This document contains no calculations or measurements, only machine-learned estimates of what each named method would give. Some random noise has been added.

In the surrogate r²SCAN description of Sb on the Si sublattice at the interface of ScB12 on Si(001) (remark: an idealized interface), the minimum segregation energy (interface minus semiconductor interior, at the most favourable site) is -1.0 eV.
Q: What is the surrogate r²SCAN best-site segregation energy for an interface between BeAu (relaxed from COD 1510595) and Si(111) containing substitutional Mg on the Si site (remark: an idealized interface)? A: -1.7 eV.
This section concerns an interstitial C atom at the plane of contact between a-Ta0.7La0.3O2.2 and Si(001) (remark: an idealized interface; a learned potential made the glass), whose bulk-to-interface segregation energy in surrogate r²SCAN is -1.1 eV.
The surrogate r²SCAN number for the segregation energy (minimum dopant energy over interface sites minus its energy within the semiconductor) of the Cu_i defect sitting between the Zr5Te4 film and the Si(001) surface (remark: an idealized interface) is -2.29 eV.
This section concerns substitutional As on the Si site at the interface between CrGe and Si(111) (remark: an idealized interface), whose interface segregation energy in surrogate r²SCAN is -1.0 eV.
Method: surrogate r²SCAN; property: best-site segregation energy; structure: a-Hf0.6Mg0.4O1.6 on Si(001) with interstitial O at the interface (remark: an idealized interface; a learned potential made the glass); value: -1.0 eV.
Our surrogate r²SCAN estimate of the segregation energy (dopant energy at the best interface site minus that inside the semiconductor) for a single O interstitial at the interface of Ge(110) with an overlayer of HfAl3 (D023) (remark: an idealized interface) is about -1.10 eV.
Entry for one Bi atom in place of a host Si atom at the interface of Si(111) with an overlayer of PtIn2 (remark: an idealized interface): surrogate r²SCAN segregation energy per dopant atom = about -1.4 eV.
In this work, the segregation energy (dopant energy at the best interface site minus that inside the semiconductor) for the Mg-on-Ge substitution at an interface site in the a-Ho0.7Si0.3O1.41N0.16/Ge(001) stack (remark: an idealized interface; a learned potential made the glass) at the surrogate r²SCAN level is -1.7 eV.
